Estimated by a model fitted to DFT

P-3m1 Ag2F(01-11)/Pm-3m HfRu(100) interface by ML-r2SCAN+rVV10 → work of separation 3.8 J/m²
Pm-3n V3Ge(110)/P-43m Cu3NbS4(110) interface by ML-r2SCAN+rVV10 (remark: this method failed a lab check: work of separation) → work of separation 3.09 J/m²
Pnma IrSi(101)/I4_1/amd Sn(100) interface by ML-r2SCAN+rVV10 → work of separation 1.82 J/m²
C2/m Pt3Si(10-1)/Pnma LaScO3(100) interface by ML-r2SCAN+rVV10 (remark: this method failed a lab check: work of separation) → work of separation 1.69 J/m²
Cmmm Ta5B6(010)/P-3m1 PtSe2(0001) interface by ML-r2SCAN+rVV10 → work of separation 1.15 J/m²
Fm-3m LaH2(111)/Pm-3n Nb3Ge(111) interface by ML-r2SCAN+rVV10 → work of separation 2.46 J/m²
Im-3m W(111)/Ibam Ti6Ge5(011) interface by ML-r2SCAN+rVV10 → work of separation 4.42 J/m²
P6_3/mmc Zr(0001)/Fm-3m BaF2(111) interface by ML-r2SCAN+rVV10 (remark: this method failed a lab check: work of separation) → work of separation 0.91 J/m²
Fm-3m YSb(100)/I-42m Zr3GeO8(001) interface by ML-r2SCAN+rVV10 (remark: this method failed a lab check: work of separation) → work of separation 1.11 J/m²
P4/nmm LaOF(001)/Pnma BaH2(100) interface by ML-r2SCAN+rVV10 → work of separation 1.16 J/m²
Fm-3m ScB12(100)/I-42d CaGeN2(001) interface by ML-r2SCAN+rVV10 (remark: this method failed a lab check: work of separation) → work of separation 3.6 J/m²
Fm-3m Co2FeSi(110)/Fm-3m CaF2(110) interface by ML-r2SCAN+rVV10 (remark: this method failed a lab check: work of separation) → work of separation 1.18 J/m²
Pm-3m Ca3SnO(110)/F-43m BeS(110) interface by ML-r2SCAN+rVV10 → work of separation 0.58 J/m²
La(111)/VN(001) (rock salt type) by ML-r2SCAN+rVV10 (remark: this method has passed no lab check, and failed one on pairs that react) → work of separation 2.16 J/m²
Ru(0001) on LaInO3(010) (orthorhombic perovskite structure) by ML-r2SCAN+rVV10 (remark: this method failed a lab check: a work of adhesion's change between two substrates) → work of separation 2.35 J/m²
Pm-3m FeNi3(100)/Fd-3m Ge(100) interface by ML-r2SCAN+rVV10 (remark: this method failed a lab check: work of separation) → work of separation 3.02 J/m²
Cmcm Pd3Te2(110)/C2/m Ni3Sn4(20-1) interface by ML-r2SCAN+rVV10 → work of separation 2.2 J/m²
I4/mmm Y2BiO2(101) on Fm-3m Cu(111) by ML-r2SCAN+rVV10 → work of separation 1.41 J/m²
Pnnm PtGe2(010)/Pm-3m CsAu(110) interface by ML-r2SCAN+rVV10 (remark: this method failed a lab check: work of separation) → work of separation 1.04 J/m²
I4/mmm WSi2(110) on P-3m1 AgScSe2(10-10) by ML-r2SCAN+rVV10 (remark: this method failed a lab check: work of separation) → work of separation 1.57 J/m²
I4/mmm In(101)/Fd-3m LaMg2(111) interface by ML-r2SCAN+rVV10 → work of separation 2.27 J/m²
I4/mcm Mo5Si3(100)/Fm-3m InTe(100) interface by ML-r2SCAN+rVV10 → work of separation 2.09 J/m²
Cmcm LaRh(010)/I4/mmm Bi2O2Se(103) interface by ML-r2SCAN+rVV10 (remark: this method failed a lab check: work of separation) → work of separation 1.84 J/m²
Hf(0001)/B-terminated NbB2(0001) (aluminium diboride type) by ML-r2SCAN+rVV10 (remark: this method has passed no lab check, and failed one on pairs that react) → work of separation 7.2 J/m²
R-3m NaInS2(10-14)/I4_1/a SrMoO4(001) interface by ML-r2SCAN+rVV10 → work of separation 0.67 J/m²
I4/mcm Zr2Ni(101)/Immm Na2PtO2(011) interface by ML-r2SCAN+rVV10 (remark: this method failed a lab check: work of separation) → work of separation 1.57 J/m²
Pm-3m NdCd(111) on Fm-3m YH2(111) by ML-r2SCAN+rVV10 → work of separation 1.36 J/m²
Pnma SrNbO3(010)/Fd-3m C(100) interface by ML-r2SCAN+rVV10 (remark: this method failed a lab check: work of separation) → work of separation 4.01 J/m²
I4/mcm Co2B(211)/P4_2/mnm ZnF2(101) interface by ML-r2SCAN+rVV10 (remark: this method failed a lab check: work of separation) → work of separation 1.07 J/m²
Fm-3m Pt(100)/Pnma Ir2Si(100) interface by ML-r2SCAN+rVV10 → work of separation 4.47 J/m²
R-3c IrF3(10-14) on P2/c MgWO4(010) by ML-r2SCAN+rVV10 → work of separation 1.72 J/m²
Fd-3m LuIr2(100)/Pm-3m LaMg(100) interface by ML-r2SCAN+rVV10 → work of separation 3.27 J/m²